Neural-network predictions for materials that may not exist.

Within ML-HSE06, monoclinic CuGd2P2O (C2/m, No. 12) is found to have an estimated electronic band gap of 0.15 eV. Within ML-r2SCAN+rVV10, glassy C8H30N29Si33 (ρ = 2.772 g/cm³) (remark: a learned potential made the glass) is found to have a per-atom formation energy of -0.52 eV atom⁻¹. Within ML-r2SCAN+rVV10, glassy Si0.6Hf0.25Al0.15O1.4N0.35 (remark: a learned potential made the glass) is found to have an E-modulus of 114 GPa. Within an ML model of the study of adsorption in HSE06+D4 (starting from r2SCAN's structures), the (001) surface of Y5CuTe4 (I4/m) is found to have a CO adsorption energy (HSE06+D4) of -2.03 eV. Within ML-r2SCAN, monoclinic LiFe2Si2N4F3 (C2/c, No. 15) (at 300 kelvin) is found to have an isotopically pure lattice thermal conductivity of 9.7 W m-1 K-1. Within ML-r2SCAN with HSE06 band edges, Al on Zn's site in MgZn2As2 (Pnma) (in the growth that favours it most) (remark: further charges may be stable) is found to have a formation energy for EF in the middle of the band gap of 0.48 eV. Within ML-r2SCAN+rVV10, orthorhombic Ca3Ra5As (Cmmm, No. 65) is found to have a shear modulus of 7.0 GPa. Within ML-r2SCAN, the GaSb(100)/ScGa3 interface is found to have an interfacial energy per unit area (γ_int) of 0.55 J/m². triclinic TiPbCa2Si2O10 (P-1, No. 2) was studied in ML-HSE06, on the structure from r2SCANh, where its high-frequency dielectric constant (HSE06) equals 3.71. glassy La2O3–SiO2–Al2O3–P2O5 (30.6 mol% La2O3, 50.7 mol% SiO2, 10.4 mol% Al2O3, 8.2 mol% P2O5) was studied in ML-r2SCAN (remark: a learned potential made the glass), where its ε(0) equals 12.3. Within ML-r2SCAN, monoclinic Ga11InAg(2 0 -1) (C2/m, No. 12) is found to have a γ_surf of 0.45 J/m². glassy Ga6Ge23As27Te44 (at.%) was studied in ML-r2SCAN+D3 (remark: a learned potential made the glass), where its estimated band gap excluding tail states equals 1.06 eV.